Machine-learning estimates, not calculations

monoclinic LaTaO4 (100) on cubic CsPbCl3 (110) | estimated r2SCAN+rVV10 | work of separation (WoS): 0.67 J/m²
body-centered cubic Ta (110) on trigonal Zr5Te6 (10-10) | estimated r2SCAN+rVV10 | work of separation (WoS): 2.72 J/m²
tetragonal NbRu (110) on orthorhombic SrZrO3 (010) | estimated r2SCAN+rVV10 (remark: this method failed a lab check: work of separation) | work of separation (WoS): 2.29 J/m²
C2/m NbAs2(20-1) on P-3m1 Hf2N2S(01-11) | estimated r2SCAN+rVV10 (remark: this method failed a lab check: work of separation) | work of separation (WoS): 1.78 J/m²
Ca (001) bonded to NiSi (111) | estimated r2SCAN+rVV10 (remark: this method has passed no lab check, and failed one on pairs that react) | interfacial cleavage energy: 2.35 J/m²
Pu2C3-type Y2C3 (100) on trigonal SrZn2P2 (10-11) | estimated r2SCAN+rVV10 (remark: this method failed a lab check: work of separation) | work of separation (WoS): 1.36 J/m²
face-centered cubic Au (111) on orthorhombic BaNb2O6 (010) | estimated r2SCAN+rVV10 (remark: this method failed a lab check: work of separation) | work of separation (WoS): 0.48 J/m²
Fm-3m InTe(100) on Pa-3 PdAs2(100) | estimated r2SCAN+rVV10 | work of separation (WoS): 1.01 J/m²
hexagonal close-packed Os (0001) on β-Li3Sb (110) | estimated r2SCAN+rVV10 (remark: this method failed a lab check: work of separation) | work of separation (WoS): 2.26 J/m²
Pm-3n V3Sb(100) on Fm-3m Th(100) | estimated r2SCAN+rVV10 | work of separation (WoS): 2.95 J/m²
orthorhombic Ti3B4 (001) on orthorhombic NiSi (111) | estimated r2SCAN+rVV10 | work of separation (WoS): 4.19 J/m²
P63/mmc V2AlC(0001) on Fm-3m HoTe(100) | estimated r2SCAN+rVV10 | work of separation (WoS): 2.35 J/m²
orthorhombic PtGe2 (101) on rhombohedral CuRhO2 (10-14) | estimated r2SCAN+rVV10 (remark: this method failed a lab check: work of separation) | work of separation (WoS): 1.93 J/m²
rhombohedral ZrCl2 (0001) on orthorhombic Ca2SnO4 (010) | estimated r2SCAN+rVV10 | work of separation (WoS): 0.36 J/m²
monoclinic Ni3Sn4 (20-1) on monoclinic Ni5Ge3 (100) | estimated r2SCAN+rVV10 | work of separation (WoS): 2.76 J/m²
tetragonal CuAl2 (101) on hexagonal Si3N4 (10-10) | estimated r2SCAN+rVV10 (remark: this method failed a lab check: work of separation) | work of separation (WoS): 2.32 J/m²
cubic V3Ge (110) on tetragonal CoPt (001) | estimated r2SCAN+rVV10 | work of separation (WoS): 5.57 J/m²
Cmce Ga(111) on I4/mmm SrGa4(101) | estimated r2SCAN+rVV10 | work of separation (WoS): 1.81 J/m²
Mn5Si3-type Ti5Si3 (0001) on hexagonal Hf (0001) | estimated r2SCAN+rVV10 | work of separation (WoS): 3.77 J/m²
cubic LiZn (100) on cubic NbRuSb (100) | estimated r2SCAN+rVV10 (remark: this method failed a lab check: work of separation) | work of separation (WoS): 2.1 J/m²
cubic BaMoO3 (110) on cubic SrN2O6 (110) | estimated r2SCAN+rVV10 (remark: this method failed a lab check: work of separation) | work of separation (WoS): 0.92 J/m²
I4/mmm Gd2BiO2(001) on P63/mmc Ta4AlC3(0001) | estimated r2SCAN+rVV10 | work of separation (WoS): 3.14 J/m²
Pnma Ru2Si(001) on F-43m GaN(110) | estimated r2SCAN+rVV10 (remark: this method failed a lab check: work of separation) | work of separation (WoS): 2.55 J/m²
monoclinic NbSb2 (20-1) on face-centered cubic Pb (111) | estimated r2SCAN+rVV10 | work of separation (WoS): 1.05 J/m²
cubic GaAs (110) on cubic K2O (111) | estimated r2SCAN+rVV10 | work of separation (WoS): 0.33 J/m²
Fm-3m Cu(111) on I4/mmm Ba4As2O(110) | estimated r2SCAN+rVV10 (remark: this method failed a lab check: work of separation) | work of separation (WoS): 0.9 J/m²
Cmcm NaAlF4(010) on Pa-3 MgSe2(110) | estimated r2SCAN+rVV10 | work of separation (WoS): 0.22 J/m²
fcc Cu (111) on cubic LuRh2 (111) | estimated r2SCAN+rVV10 | work of separation (WoS): 3.6 J/m²
Cmcm V2B3(010) on I-42d MgGeP2(001) | estimated r2SCAN+rVV10 (remark: this method failed a lab check: work of separation) | work of separation (WoS): 3.6 J/m²
Mg (0001) bonded to O-terminated PtCoO2 (0001) | estimated r2SCAN+rVV10 (remark: this method has passed no lab check, and failed one on pairs that react) | interfacial cleavage energy: 4.54 J/m²
trigonal Ge2Sb2Te5 (0001) on B2 TlCl (100) | estimated r2SCAN+rVV10 | work of separation (WoS): 0.22 J/m²
hexagonal MoP (10-10) on monoclinic Ta2Te3 (20-1) | estimated r2SCAN+rVV10 | work of separation (WoS): 0.46 J/m²